Surrogate-model predictions

Fd-3m MgCu2(100) on I-42d CaGeN2(001); estimated r2SCAN+rVV10 (remark: this method failed a lab check: work of separation); work of separation 1.89 J/m²
Pnma Ir3Si4(100) on R-3m Sr3V2O8(01-12); estimated r2SCAN+rVV10 (remark: this method failed a lab check: work of separation); work of separation 1.52 J/m²